A fitted model's guesses for possibly hypothetical materials (not calculations).

At the ML-r2SCAN+rVV10 level, Ba<sub>6</sub>CaZr(BO<sub>3</sub>)<sub>6</sub> (R-3, No. 148) shows a formation energy of -3.2 eV/atom.
At the ML-r2SCAN+rVV10 level, BaSr3In2O6F2 (Pm) shows a formation energy of -2.9 eV/atom.
According to ML-r²SCAN, Zn<sub>4</sub>Ga<sub>2</sub>As<sub>3</sub>I<sub>5</sub> (Pmm2, No. 25) has a formation energy of -0.5 eV/atom.
At the ML-r²SCAN level, the sodium rhodium oxide Na<sub>5</sub>RhO<sub>4</sub> (Pbca, No. 61) shows a formation energy of -1.3 eV/atom.
According to ML-r²SCAN, TiMnGa2Sn2B2W8 (P4mm) has a formation energy of -0.1 eV/atom.
According to ML-r2SCAN+rVV10, K2SrNpSe4 (P2/m) has a formation energy of -1.8 eV/atom.
According to ML-r2SCAN+rVV10, BeHg<sub>3</sub>Pt<sub>4</sub>Se<sub>2</sub>S<sub>6</sub> (P1, No. 1) has a formation energy of -0.4 eV/atom.
At the ML-GGA-PBEsol level, LaNbTa intermetallic (P4/nmm, No. 129) shows a formation energy of 0.1 eV/atom.